Machine-learning estimates, not calculations

TaAs(101) [I4₁md]/BAs(111)A [F4̄3m] junction / ML-r2SCAN+rVV10 (remark: this method failed a lab check: work of separation) / separation work: 2.37 J m⁻²